Machine-learning estimates, not calculations

Within ML-predicted HSE06, I occupying one C site immediately neighbouring In on the C sublattice in 4H-SiC (space group P63mc) is found to have a charge-conserving binding energy for I_C(+3) + In_C(0) → I_C–In_C(+3) of 0.41 eV.
Within ML-HSE06, the nearest-neighbour configuration of the W-on-Hf substitution and the Si-on-O substitution in HfO2 (space group Pca21) is found to have a binding energy, neutral complex from neutral partners of 2.63 eV.